At the ML-r2SCAN+rVV10 level, A15 W(111)/AlTaO4(010) (remark: this method failed a lab check) shows a work per unit area to separate the interface into two free surfaces of 2.36 J/m2.